# Approximate values from a learned model for possibly hypothetical materials (not first-principles results)

1. cubic Co2MnGa (100)/cubic Cu3Au (111) junction: ML-r²SCAN+rVV10 (remark: this method failed a lab check) ideal work of separation (W_sep) 3.52 J/m2
2. P63/mmc Pr(0001) on Ibam SiS2(110): ML-r²SCAN+rVV10 (remark: this method failed a lab check) ideal work of separation (W_sep) 1.46 J/m2
3. P63/mmc WSe2(0001) on Fm-3m Au(100): ML-r²SCAN+rVV10 (remark: this method failed a lab check) ideal work of separation (W_sep) 0.76 J/m2
4. cubic BaTe (100)/rhombohedral Ni3S2 (10-11) junction: ML-r²SCAN+rVV10 (remark: this method failed a lab check) ideal work of separation (W_sep) 0.75 J/m2
5. tetragonal CrO2 (100)/hexagonal MoP (0001) junction: ML-r²SCAN+rVV10 (remark: this method failed a lab check) ideal work of separation (W_sep) 3.99 J/m2
6. P-4m2 HgCdTe2(100) [zincblende (110)] on P-3m1 Sb2Te(0001): ML-r²SCAN+rVV10 (remark: this method failed a lab check) ideal work of separation (W_sep) 0.27 J/m2
7. Pm-3m YB6(110) on P63/mmc PdTe(10-10): ML-r²SCAN+rVV10 (remark: this method failed a lab check) ideal work of separation (W_sep) 1.55 J/m2
8. orthorhombic Sb2Se3 (100)/cubic C (110) junction: ML-r²SCAN+rVV10 (remark: this method failed a lab check) ideal work of separation (W_sep) 1.42 J/m2